{"compound": "amorphous Ta₁₃Se₈₇", "method": "ML-r2SCAN+rVV10", "remark": "a learned potential made the glass", "formation energy E_f [eV/atom]": -0.2}
{"compound": "ZnInAsSe", "space_group": "R3m", "system": "at 300 K", "method": "ML-r2SCAN+rVV10", "phonon thermal conductivity of the isotopically pure crystal [W m⁻¹ K⁻¹]": 10}
{"compound": "WO3", "space_group": "P21/c", "system": "Sb on W's site", "method": "ML-HSE06 hybrid DFT", "remark": "further charges may be stable", "acceptor ionization energy (0/1-) [eV]": 0.8}
{"compound": "Na₆AtBr₅", "space_group": "C2/m", "method": "ML-r2SCAN+rVV10", "hole effective mass mh* [m₀]": 2.0}
{"compound": "amorphous Al54La23Hf23 oxynitride with 24% N", "method": "ML-r2SCAN+rVV10", "remark": "a learned potential made the glass", "Young's modulus E [GPa]": 126}
{"compound": "amorphous Ge₃₃Te₁₉Se₄₈", "method": "ML-HSE06 hybrid DFT", "remark": "a learned potential made the glass", "estimated Eg (without band tails) [eV]": 1.8}
{"compound": "Al₆Ge₅(101̄1)/Cu₂SiSe₃(010) heterojunction", "method": "ML-r2SCAN+rVV10 with HSE06 band edges", "VBO (Al₆Ge₅ relative to Cu₂SiSe₃) [eV]": 0.5}
{"compound": "amorphous Hf₂Tm₂O₇ on top of ML WS₂", "method": "ML-r2SCAN with hybrid band edges", "remark": "a learned potential made the glass; this method failed a lab check; 4f levels left out", "conduction band discontinuity (Hf₂Tm₂O₇ relative to WS₂) [eV]": 2.6}
{"compound": "interface of GaAs₀.₆₈₇₅Sb₀.₃₁₂₅ with Cd₀.₅Mg₀.₅Se on a (001) ZnTe substrate", "method": "ML-HSE06 + spin-orbit coupling", "remark": "this method failed a lab check", "CBO (Cd₀.₅Mg₀.₅Se relative to GaAs₀.₆₈₇₅Sb₀.₃₁₂₅) [eV]": 0.3}
{"compound": "Ba₅MgAl₂(BO₃)₆", "space_group": "R3̄", "method": "ML-r2SCAN meta-GGA", "estimated energy band gap [eV]": 5.8}
{"compound": "Sr3Se2S", "space_group": "I4mm", "system": "S on Sr's site", "method": "ML-r2SCAN+rVV10 with HSE06 band edges", "remark": "further charges may be stable", "acceptor ionization energy (0/1-) [eV]": 1.7}
{"compound": "RhSi/H-terminated diamond(001) Schottky contact", "method": "ML-r2SCAN with HSE06 band edges", "remark": "this method failed a lab check", "Schottky barrier Φn [eV]": 4.9}
{"compound": "La₂AgAu", "space_group": "Pmn2₁", "method": "ML-HSE06 hybrid DFT", "estimated energy band gap [eV]": 0.0}
{"compound": "BaScMg₄", "space_group": "F4̄3m", "system": "one scandium and one barium atom with their lattice sites swapped, charge: 0", "method": "ML-r2SCAN meta-GGA", "energy cost of swapping two nearby atoms [eV]": 0.4}
{"compound": "MnTiO₃(011̄2)/Na₃P(0001) junction, fit 2", "method": "ML-r2SCAN+rVV10", "remark": "this method failed a lab check", "ideal work of separation (W_sep) [J m-2]": 0.8}
{"compound": "LaCoSb", "space_group": "Pnma", "system": "(101) facet", "method": "ML-r2SCAN meta-GGA", "r2SCAN-calculated adsorption energy E_ads for HCOO [eV]": -3.4}